MnZrRhZn in No. 216 / ML-r²SCAN / imaginary dielectric function ε2 (interband only) at 2 eV 15
Cu3HfTi2O9 in P21 / ML-r²SCAN / predicted Eg (with SOC) 1.0 eV
Ag12GaSb3 in No. 123 / ML-r²SCAN / imaginary dielectric function ε2 (interband only) at 0.5 eV 83
ScRhB4 in No. 55 / ML-r²SCAN / electrical resistivity times electron mean free path (ρ·λ) for transport along the best axis 16 ×10⁻¹⁶ Ω m²
CdInAsS in No. 160, C incorporated on the As sublattice / ML-r2SCAN+rVV10 with HSE06 band edges (remark: further charges may be stable) / (0/-) charge transition level below the CBM 0.9 eV
Ca12Hf4In5N5 in P4 / ML-r²SCAN / interband ε2 averaged over 800–2500 nm 15
TiCa2 in No. 194 / ML-r²SCAN / transverse contraction ratio 0.27
BaZrO3 (barium zirconate) in No. 221, C incorporated on the O sublattice, growth conditions giving the lowest defect formation energy / ML-r2SCAN with HSE06 band edges (remark: further charges may be stable) / formation energy in the 0 charge state with the Fermi level at the valence band maximum 3.8 eV
TiW2Fe in No. 225 / ML-r²SCAN / interconnect figure of merit ρλ 11 ×10⁻¹⁶ Ω m²
Sc8Ga16Ni4Pd9Au3 in No. 115 / ML-r²SCAN / imaginary dielectric function ε2 (interband only) at 1.5 eV 20
Mn2CrTaSe6 in No. 146 / ML-r2SCAN+U / logarithmic volume derivative of the magnetic moment 0.4
CaW3Mo4 in No. 47 / ML-r²SCAN / reflectivity at 633 nm 60 %
HfPd4Al in Cmmm / ML-r²SCAN (remark: probably metallic, and in good metals electrons carry most of the heat) / minimum lattice contribution to the thermal conductivity 0.76 W/(m K)
CaGeIrPdRh in No. 189 / ML-r²SCAN / single-crystal elastic constant C44 51 GPa
Sr2Bi2ZnTi3O12 in No. 8 / ML-r2SCAN, of the electrons alone, at long wavelengths / RI 2.3
CuZn2F6 in Pnnm / ML-r2SCAN+U shifted to the HSE06 gap / refractive index nc at 589 nm 1.5